# Properties predicted by machine learning for materials that may not exist

We ran ML-r2SCAN on orthorhombic Pr₄Ge₃P₃Au₂ (Pnma, orthorhombic) and found that its Re ε_r at 633 nm wavelength is 8.7.
We ran ML-r2SCAN on cubic MgCr₄Se₈ (F4̄3m, cubic) and found that its Re ε_r at 633 nm wavelength is 7.1.
When Sb2Ir3Se3O8 (Cm) is calculated with ML-r2SCAN, the Re ε_r at 633 nm wavelength is 7.3.
When tetragonal NbGa₂Ni (P4/mmm, tetragonal) is calculated with ML-r2SCAN, the Re ε_r at 633 nm wavelength is 3.0.
When tetragonal CaPd₂PtB (P4mm, tetragonal) is calculated with ML-r2SCAN, the Re ε_r at 633 nm wavelength is 0.3.
We ran ML-r2SCAN on AuIn2 (P21/m) and found that its Re ε_r at 633 nm wavelength is -21.3.
We ran ML-r2SCAN on tetragonal YNi₅As (P4/mmm, tetragonal) and found that its Re ε_r at 633 nm wavelength is -6.9.
When tetragonal Ba₂AlGe₃Sb₄ (P4̄m2, tetragonal) is calculated with ML-r2SCAN, the Re ε_r at 633 nm wavelength is 6.7.
We ran ML-r2SCAN on tetragonal CaNiAs (I4₁md, tetragonal) and found that its Re ε_r at 633 nm wavelength is -3.1.
When tetragonal ZnCuAlSi₂ (I4̄m2, tetragonal) is calculated with ML-r2SCAN, the Re ε_r at 633 nm wavelength is 7.8.
We ran ML-r2SCAN on tetragonal Ca₄AuIn₃ (P4/mmm, tetragonal) and found that its Re ε_r at 633 nm wavelength is -8.8.
We ran ML-r2SCAN on rhombohedral Nb₃Mn₃Rh₂ (R32, rhombohedral) and found that its Re ε_r at 633 nm wavelength is -1.1.